Surrogate-model predictions

[ML-predicted r²SCAN+rVV10] L12 ScRh3(110) on a L12 CuAu3(111) substrate: work of interfacial separation = 3 J/m^2
[ML-predicted r²SCAN+rVV10] Cmmm BiTi8O7(010) on P63/mmc SrAgP(0001) (remark: this method failed a lab check: work of separation): work of interfacial separation = 1.3 J/m^2
[ML-predicted r²SCAN+rVV10] tetragonal SrNb4O6(001) on a cubic ScPdSb(100) substrate (remark: this method failed a lab check: work of separation): work of interfacial separation = 1.2 J/m^2
[ML-predicted r²SCAN+rVV10] tetragonal ZnSnP2(100) on a cubic CaS(100) substrate: work of interfacial separation = 0.4 J/m^2
[ML-predicted r²SCAN+rVV10] fcc Pd(111) on a tetragonal AlGaAs2(100) [zincblende (110)] substrate (remark: this method failed a lab check: work of separation): work of interfacial separation = 2.5 J/m^2
[ML-predicted r²SCAN+rVV10] cubic VN(100) on a tetragonal NbP(001) substrate: work of interfacial separation = 3.3 J/m^2
[ML-predicted r²SCAN+rVV10] cubic LaSe(100) on an orthorhombic CaNb2O4(100) substrate (remark: this method failed a lab check: work of separation): work of interfacial separation = 0.9 J/m^2
[ML-predicted r²SCAN+rVV10] hcp Os(10-10) on a tetragonal Pd4Se(001) substrate: work of interfacial separation = 4.3 J/m^2
[ML-predicted r²SCAN+rVV10] orthorhombic Cu3Sn(100) on a hexagonal MoN(11-20) substrate: work of interfacial separation = 2.8 J/m^2
[ML-predicted r²SCAN+rVV10] fcc Cu(100) on a cubic Ni3Ge(111) substrate: work of interfacial separation = 3.4 J/m^2
[ML-predicted r²SCAN+rVV10] P63mc KSnAs(10-10) on I4/mmm Ca4P2O(101): work of interfacial separation = 0.9 J/m^2
[ML-predicted r²SCAN+rVV10] trigonal Ni2In3(01-11) on a tetragonal Ba2ZrO4(001) substrate (remark: this method failed a lab check: work of separation): work of interfacial separation = 0.8 J/m^2